cubic holmium monotelluride (100) on tetragonal Mo3B2(201), lattice match 4 was studied in ML-r2SCAN+rVV10 (remark: this method failed a lab check), where its W_sep equals 2.1 J/m².

Within ML-r2SCAN meta-GGA, Nb4Fe3Ir (P4/mmm) is found to have a shear modulus μ of 59 GPa.

Within ML-r2SCAN with HSE06 band edges, I on Rb's site in RbNaCoMnSe3 (Pccn) (in the growth that favours it most) (remark: further charges may be stable) is found to have a defect formation energy with E_F halfway between the VBM and CBM of 1.5 eV.

amorphous Lu2O3/Al2O3/Ta2O5-doped HfO2 (9.1 mol% Lu2O3, 7.9 mol% Al2O3 and 4.2 mol% Ta2O5) was studied in ML-r2SCAN meta-GGA (remark: a learned potential made the glass), where its static dielectric constant ε_0 equals 17.

Within ML-r2SCAN+rVV10, a-ZnO-SnO2-TeO2-SrO (17 mol% SnO2, 8 mol% TeO2 and 5 mol% SrO, balance ZnO) (remark: a learned potential made the glass) is found to have a material density of 5.8 g/cm^3.

Ca3YP3 (Pnma) was studied in ML-r2SCAN+rVV10, where its average electron effective mass equals 0.6 m_e.

Within ML-r2SCAN meta-GGA, C2H9GeNO (Pnma) (temperature: 300 K) is found to have a lattice thermal conductivity κ_pure of isotopically pure material of 1.8 W/(m K).

Within ML-r2SCAN meta-GGA, AmUAsPF2 (Pna2_1) is found to have a ΔH_f of -2.5 eV/atom.

S on the B site in Cu2InBS4 (I-4) (under the most favorable growth conditions for the defect) was studied in ML-r2SCAN with HSE06 band edges (remark: further charges may be stable), where its defect formation energy with E_F halfway between the VBM and CBM equals 3.1 eV.

amorphous In49Sn22Zn17Hf12 oxide was studied in ML-r2SCAN+rVV10 (remark: a learned potential made the glass), where its formation energy equals -2.0 eV/atom.

a-Si49Te51 was studied in ML-r2SCAN+D3 (remark: a learned potential made the glass), where its estimated band gap E_g excluding band-tail states equals 1.3 eV.

Within an ML model of a learned potential, a-As27Ga8S24Se41 is found to have a mass density ρ_m of 3.9 g/cm^3.

Within ML-r2SCAN meta-GGA, a stack with Rb oxide between amorphous SiO2 and amorphous HfO2 (remark: a learned potential made the glass; this method failed a lab check; the HfO2 is largely crystalline) is found to have a ΔV_th of -2.19 V.

Within ML-r2SCAN+rVV10, amorphous C98B2 at 2.563 g/cm³ (remark: a learned potential made the glass) is found to have a formation energy of 0.6 eV/atom.

Sn3GeBr4O6 (P4_2/m) was studied in ML-r2SCAN+rVV10, where its average electron effective mass equals 0.3 m_e.

Within ML-r2SCAN meta-GGA, the silicon(110)–hafnium nitride interface is found to have an energy per unit interface area of 1.4 J/m².

Within ML-r2SCAN+rVV10, zinc-blende zinc telluride (100) on tetragonal barium triselenide (101), lattice match 2 (remark: this method failed a lab check) is found to have a W_sep of 0.6 J/m².

a Pd3Sn2Ge(110) slab (Pm-3m) was studied in ML-r2SCAN meta-GGA, where its E_ads of NH2 (r2SCAN) equals 0.0 eV.

Within ML-r2SCAN meta-GGA, ErLuSi2Ni2 (Pc) is found to have a plasma frequency ω_p of 3.5 eV.

Sc2Ge2SeF13 (P-1) was studied in ML-r2SCAN+rVV10, where its ΔH_f equals -3.1 eV/atom.

HfCu5Y5 (C2/m) was studied in ML-r2SCAN meta-GGA, where its ΔH_f equals -0.2 eV/atom.

K2BeTiSe4 (Imm2) was studied in ML-r2SCANh, where its total (electronic + ionic) dielectric constant equals 9.

Within ML-r2SCANh, GdYIn6O12 (C2) is found to have a total (electronic + ionic) dielectric constant of 12.

Within ML-r2SCAN with HSE06 band edges, C on O's site in KTlO2 (R-3m) (remark: further charges may be stable) is found to have an E(+/0) - E_VBM of 1.9 eV.

A neutral F vacancy in HgTcF6 (C2/m) (F-rich) was studied in ML-r2SCAN meta-GGA, where its ΔE_f equals 3.5 eV.

V3MoO6 (R32) was studied in ML-HSE06 hybrid DFT, where its estimated band gap equals 1.5 eV.

The (100) surface of FeZn (Pm-3m) was studied in ML-RPBE, where its E_ad of H using RPBE equals -0.3 eV.

Within ML-r2SCAN+rVV10, KVCl6 (I-4) is found to have a ΔH_f of -1.5 eV/atom.

a K2(NO2)Br(010) slab (Pbca) was studied in ML-r2SCAN meta-GGA, where its valence band maximum below the vacuum level equals 5.1 eV.

Within ML-r2SCAN meta-GGA, Pb4Ru2TaSbO13 (C2) (temperature: 300) is found to have a direction-averaged phonon thermal conductivity of the isotopically pure crystal at 300 K from the Boltzmann transport equation with r2SCAN of 1.3 W/(m K).

Within ML-r2SCAN+rVV10 with HSE06 band edges, the orthorhombic BaSiN2(010)/cubic gallium antimonide (111)A interface is found to have a valence band offset E_v(film) − E_v(substrate) of -0.4 eV.

La4AlSnAu6 (P4_2/mmc) was studied in ML-r2SCAN meta-GGA, where its ΔH_f equals -0.8 eV/atom.